# Approximate values from a learned model for real and hypothetical materials (not calculations)

Task: estimate the ML-DFT-r2SCAN result for AgBHg$_{2}$Se$_{4}$ (space group Pmn2$_{1}$).
Answer: ion-clamped dielectric constant (r²SCAN) 9.9

Task: estimate the ML-HSE06, on the structure from r2SCAN+U result for CrMoO$_{6}$V$_{2}$ (space group R3).
Answer: high-frequency dielectric constant (HSE06) 6.18

Q: What does ML-DFT-r2SCAN give for ammonium fluoride-III?
A: The ion-clamped dielectric constant (r²SCAN) is 2.13.

Q: What does ML-r2SCANh give for CaO$_{6}$SiTe (space group P6$_{3}$22)?
A: The optical permittivity ε$_{opt}$ is 3.12.

Q: What does ML-DFT-r2SCAN give for BiCd$_{2}$O$_{5}$Sb (space group P2$_{1}$)?
A: The optical permittivity ε$_{opt}$ is 5.09.

Q: What does ML-HSE06, on the structure from r2SCAN give for C$_{6}$H$_{16}$FeN$_{2}$O$_{6}$P$_{2}$ (space group P-1)?
A: The optical permittivity ε$_{opt}$ is 2.57.

Q: What does ML-DFT-HSE06 give for KRb3MgP2 (space group P-4m2)?
A: The optical permittivity ε$_{opt}$ is 5.18.

Q: What does ML-DFT-r2SCAN give for beryllium metaphosphate (BeP$_{2}$O$_{6}$) (space group C2/m)?
A: The ion-clamped dielectric constant (r²SCAN) is 2.43.

Task: estimate the ML-r2SCAN+U and HSE06 result for Se$_{12}$V$_{5}$ (space group C2).
Answer: optical permittivity ε$_{opt}$ 10.3

Task: estimate the ML-DFT-r2SCAN result for O$_{14}$P$_{5}$Pr (space group P2$_{1}$/c).
Answer: ion-clamped dielectric constant (r²SCAN) 2.57

Q: What does ML-r2SCAN and r2SCAN+rVV10 give for Bi$_{3}$Na$_{3}$S$_{8}$U (space group R-3m)?
A: The optical permittivity ε$_{opt}$ is 6.54.

Task: estimate the ML-DFT-HSE06 result for CdNaS$_{3}$Sb (space group C2/c).
Answer: optical permittivity ε$_{opt}$ 5.97

Q: What does ML-DFT-HSE06 give for K2HfF6 (space group Fmmm)?
A: The optical permittivity ε$_{opt}$ is 2.03.

Q: What does ML-r2SCAN and HSE06 give for Ca2LaRuO6 (space group P21/c)?
A: The optical permittivity ε$_{opt}$ is 4.80.

Q: What does ML-DFT-r2SCAN give for WGe2O7 (space group Pmn21)?
A: The optical permittivity ε$_{opt}$ is 3.67.

Task: estimate the ML-r2SCAN and r2SCAN+rVV10 result for Ag$_{2}$Fe$_{5}$NaS$_{9}$ (space group P2$_{1}$).
Answer: optical permittivity ε$_{opt}$ 8.5

Q: What does ML-DFT-HSE06 give for As$_{13}$CeLa$_{15}$N$_{4}$Sn (space group P3$_{1}$)?
A: The optical permittivity ε$_{opt}$ is 11.8.

Task: estimate the ML-r2SCAN+U and HSE06 result for O$_{6}$SrTi$_{2}$Zn (space group C2/c).
Answer: optical permittivity ε$_{opt}$ 3.51

Task: estimate the ML-DFT-r2SCAN result for Al$_{7}$Cd$_{8}$GaSb$_{8}$Te$_{8}$ (space group P-1).
Answer: ion-clamped dielectric constant (r²SCAN) 9.6

Task: estimate the ML-DFT-HSE06 result for ThMgCoSiN4 (space group P-3c1).
Answer: optical permittivity ε$_{opt}$ 6.29

Q: What does ML-DFT-HSE06 give for GdRbSe$_{2}$ (space group R-3m)?
A: The optical permittivity ε$_{opt}$ is 4.89.

Q: What does ML-r2SCAN and r2SCAN+rVV10 give for Ca$_{2}$CuLa$_{5}$Se$_{15}$SrZr$_{2}$ (space group P2$_{1}$/c)?
A: The optical permittivity ε$_{opt}$ is 8.02.

Task: estimate the ML-DFT-HSE06 result for Na8CeSi6O18 (space group R-3m).
Answer: optical permittivity ε$_{opt}$ 2.52

Q: What does ML-DFT-r2SCAN give for PbS$_{2}$Sn (space group P1)?
A: The optical permittivity ε$_{opt}$ is 11.5.